Estimated by a model fitted to DFT

| formula | functional | remark | separation work [J/m2] |
|---|---|---|---|
| Re (10-10) [P6₃/mmc]/Ta₂Te₃ (20-1) [C2/m] interface | ML-predicted r2SCAN+rVV10 | - | 1.41 |
| Pt (100) [Fm-3m]/TiS₃ (10-1) [P2₁/m] interface | ML-predicted r2SCAN+rVV10 | this method failed a lab check: work of separation | 1.97 |
| Cd (10-10) [P6₃/mmc]/Sr₃Sn₂O₇ (100) [Cmcm] interface | ML-predicted r2SCAN+rVV10 | this method failed a lab check: work of separation | 0.8 |
| Im-3m W(100) on Cmcm TiSi2(010) | ML-predicted r2SCAN+rVV10 | - | 5.13 |
| Mo₃Te₄ (10-11) [R-3]/TbZn (110) [Pm-3m] interface | ML-predicted r2SCAN+rVV10 | - | 1.92 |
| LaCd (110) [Pm-3m]/WC (10-10) [P-6m2] interface | ML-predicted r2SCAN+rVV10 | - | 3.18 |
| Ti₂GaC (10-10) [P6₃/mmc]/Er (0001) [P6₃/mmc] interface | ML-predicted r2SCAN+rVV10 | - | 2.49 |
| AlInP₂ (100) [P-4m2] [zincblende (110)]/CuAlS₂ (101) [I-42d] interface | ML-predicted r2SCAN+rVV10 | - | 1.11 |